# Output of a DFT surrogate (not simulated directly)

formula, symmetry, system, method, remark, result
orthorhombic ordered Mg0.5Zn0.5S, Pmc21, "point defect Al_Mg, in the growth limit that most favours this defect", ML-r²SCAN with HSE06 band edges, further charges may be stable, formation energy with the Fermi level at midgap -0.6 eV
Sr4CaO5, I4/m, "Sr vacancy, in the growth that favours it most", ML-r²SCAN with HSE06 band edges, further charges may be stable, formation energy with the Fermi level at midgap 0.3 eV
Ag2ZnSnS4, I-4, "Pd on Ag's site, in the growth that favours it most", ML-r²SCAN with HSE06 band edges, further charges may be stable, formation energy with the Fermi level at midgap 1.1 eV
orthorhombic Sc2SnS5, Pbam, "point defect S_Sn, in the growth limit that most favours this defect", ML-r²SCAN with HSE06 band edges, further charges may be stable, formation energy with the Fermi level at midgap 1.9 eV
monoclinic Cs3CuWSeS4, P21/m, "point defect V_Se, in the growth limit that most favours this defect", ML-r²SCAN+rVV10 with HSE06 band edges, further charges may be stable, formation energy with the Fermi level at midgap 2.0 eV
TlNdS2, R-3m, "interstitial H, in the growth that favours it most", ML-r²SCAN+rVV10 with HSE06 band edges, further charges may be stable, formation energy with the Fermi level at midgap 1.6 eV
monoclinic In2Hf3O9, C2, "point defect Co_Hf, in the growth limit that most favours this defect", ML-r²SCAN with HSE06 band edges, further charges may be stable, formation energy with the Fermi level at midgap 1.5 eV
monoclinic Cu2ZnSiSe2S2, C2, point defect Mg_Cu, "an ML model of the study of a defect (r²SCAN, against HSE06's band edges)", further charges may be stable, mid-gap defect formation energy in the most favourable chemical-potential limit 1.1 eV
hexagonal InAs, P63mc, point defect H_i, "an ML model of the study of a defect (r²SCAN+rVV10, against HSE06's band edges)", further charges may be stable, mid-gap defect formation energy in the most favourable chemical-potential limit 1.6 eV
GeSeCl2, Pnna, Si on Ge's site, "an ML model of the study of a defect (r²SCAN+rVV10, against HSE06's band edges, with one trapped carrier's self-interaction removed)", further charges may be stable, mid-gap defect formation energy in the most favourable chemical-potential limit 0.3 eV
TlCdP3O9, Pnma, "Tl on Cd's site, in the growth that favours it most", ML-r²SCAN with HSE06 band edges, further charges may be stable, formation energy with the Fermi level at midgap 0.4 eV
orthorhombic K2LiInAs2, Cmce, "point defect Ba_K, in the growth limit that most favours this defect", ML-r²SCAN+rVV10 with HSE06 band edges, further charges may be stable, formation energy with the Fermi level at midgap 0.1 eV
tetragonal Hf3SiO8, I-42m, "point defect In_Si, in the growth limit that most favours this defect", ML-r²SCAN with HSE06 band edges, further charges may be stable, formation energy with the Fermi level at midgap 0.4 eV
Mg2Si, Fm-3m, interstitial B, "an ML model of the study of a defect (r²SCAN, against HSE06's band edges)", further charges may be stable, mid-gap defect formation energy in the most favourable chemical-potential limit 3.3 eV
RbZn2(HPO4)(PO4), P-1, "Mn on Zn's site, in the growth that favours it most", ML-r²SCAN with HSE06 band edges, further charges may be stable, formation energy with the Fermi level at midgap 0.2 eV
NiAl2O4, Pnma, "O vacancy, in the growth that favours it most", ML-r²SCAN with HSE06 band edges, further charges may be stable, formation energy with the Fermi level at midgap 2.7 eV
BaCa2F6, I4/mmm, "interstitial Ca, in the growth that favours it most", ML-r²SCAN with HSE06 band edges, further charges may be stable, formation energy with the Fermi level at midgap -2.2 eV
scheelite-type ZrGeO4, -, "point defect Ge_Zr, in the growth limit that most favours this defect", ML-r²SCAN with HSE06 band edges, further charges may be stable, formation energy with the Fermi level at midgap 2.2 eV
tetragonal BeCdGe2As4, I-4, point defect H_i, "an ML model of the study of a defect (r²SCAN, against HSE06's band edges)", further charges may be stable, mid-gap defect formation energy in the most favourable chemical-potential limit 1.8 eV
cubic In2O3, Ia-3, "point defect Cr_In, in the growth limit that most favours this defect", ML-r²SCAN with HSE06 band edges, further charges may be stable, formation energy with the Fermi level at midgap -0.3 eV
monoclinic SrLaMgTaO6, Pc, "point defect Co_Mg, in the growth limit that most favours this defect", ML-r²SCAN with HSE06 band edges, further charges may be stable, formation energy with the Fermi level at midgap 0.2 eV
GaGeO3, P-31m, "F on O's site, in the growth that favours it most", ML-r²SCAN with HSE06 band edges, further charges may be stable, formation energy with the Fermi level at midgap 0.4 eV
SnTa2O6, C2/c, "Se on O's site, in the growth that favours it most", ML-r²SCAN with HSE06 band edges, further charges may be stable, formation energy with the Fermi level at midgap 1.9 eV
Zn8Se7S, F-43m, "Au on Zn's site, in the growth that favours it most", ML-r²SCAN with HSE06 band edges, further charges may be stable, formation energy with the Fermi level at midgap 0.8 eV
monoclinic Ga2GeTe2S2, P2/m, "point defect V_Ga, in the growth limit that most favours this defect", ML-r²SCAN+rVV10 with HSE06 band edges, further charges may be stable, formation energy with the Fermi level at midgap 0.8 eV
rhombohedral CdAlSbTe, R3m, "point defect In_Cd, in the growth limit that most favours this defect", ML-r²SCAN+rVV10 with HSE06 band edges, further charges may be stable, formation energy with the Fermi level at midgap 0.3 eV
tetragonal ordered AgGa0.5Al0.5S2, I-4, "point defect Ga_Al, in the growth limit that most favours this defect", ML-r²SCAN+rVV10 with HSE06 band edges, further charges may be stable, formation energy with the Fermi level at midgap 0.0 eV
monoclinic ordered CuAlSe1.5S0.5, C2, "point defect N_S, in the growth limit that most favours this defect", ML-r²SCAN with HSE06 band edges, further charges may be stable, formation energy with the Fermi level at midgap 1.4 eV
monoclinic Ba2Sr3As4, P21/c, "point defect In_As, in the growth limit that most favours this defect", ML-r²SCAN+rVV10 with HSE06 band edges, further charges may be stable, formation energy with the Fermi level at midgap 1.3 eV
cubic SrY2O4, Fd-3m, "point defect Y_i, in the growth limit that most favours this defect", ML-r²SCAN with HSE06 band edges, further charges may be stable, formation energy with the Fermi level at midgap -1.1 eV
CaThN2, R-3m, interstitial H, "an ML model of the study of a defect (r²SCAN, against HSE06's band edges)", further charges may be stable, mid-gap defect formation energy in the most favourable chemical-potential limit 0.3 eV
Al3TiCN3, Cmc21, interstitial Sc, "an ML model of the study of a defect (r²SCAN, against HSE06's band edges)", further charges may be stable, mid-gap defect formation energy in the most favourable chemical-potential limit 3.3 eV